Learned estimates of DFT results for known or invented materials (not first-principles results).

We ran ML-r2SCAN meta-GGA on the Mn-Ga compound Mn5Ga in #65 and found that its bare conduction-electron plasma energy Ep is 3.71 eV.